At the ML-DFT (r2SCAN) level, NaCdSbS3 (No. 15) shows a static dielectric constant of 14.4.